Learned estimates of DFT results for known or invented materials (not calculations):

MgMoN2 [P63/mmc], interstitial F
functional: an ML model of the study of a defect (r2SCAN, against HSE06's band edges)
remark: further charges may be stable
defect's formation energy in mid-gap, under the growth that favours it: 5.71 eV

BaAg2SnSeS3 [P1], Se vacancy, in the growth that favours it most
functional: ML-r2SCAN+rVV10 with HSE06 band edges
remark: further charges may be stable
formation energy with Fermi level in mid gap: 1.16 eV

ZnGeSiO5 [No. 62], Cr incorporated on the Zn sublattice, defect formation energy minimized over growth conditions
functional: ML-r2SCAN with HSE06 band edges
remark: further charges may be stable
formation energy with Fermi level in mid gap: 0.17 eV

Ca2SiSe4 [Pnma], interstitial H, in the growth that favours it most
functional: ML-r2SCAN+rVV10 with HSE06 band edges
remark: further charges may be stable
formation energy with Fermi level in mid gap: 1.74 eV

ZnCdTe2 [No. 8], Te monovacancy, defect formation energy minimized over growth conditions
functional: ML-r2SCAN+rVV10 with HSE06 band edges
remark: further charges may be stable
formation energy with Fermi level in mid gap: 1.74 eV

Ca3SiO5 (C3S) [No. 186], I in an interstitial position
functional: an ML model of the study of a defect (r2SCAN, against HSE06's band edges, with one trapped carrier's self-interaction removed)
remark: further charges may be stable
defect's formation energy in mid-gap, under the growth that favours it: 3.80 eV

ScAgBaSe3 [No. 11], Pt incorporated on the Ag sublattice, defect formation energy minimized over growth conditions
functional: ML-r2SCAN+rVV10 with HSE06 band edges
remark: further charges may be stable
formation energy with Fermi level in mid gap: 1.22 eV

LaTaO4 (lanthanum orthotantalate) [No. 15], interstitial O, defect formation energy minimized over growth conditions
functional: ML-r2SCAN with HSE06 band edges
remark: further charges may be stable
formation energy with Fermi level in mid gap: 1.67 eV